Surrogate-model predictions

the rhombohedral GeTe(11-20)/cubic LiCl(100) interface was studied in ML-estimated r2SCAN+rVV10, where its work of separation equals 0.25 J/m².
Cmcm TiSi2(010) on Fm-3m BaTe(100) was studied in ML-estimated r2SCAN+rVV10 (remark: this method failed a lab check: work of separation), where its work of separation equals 0.97 J/m².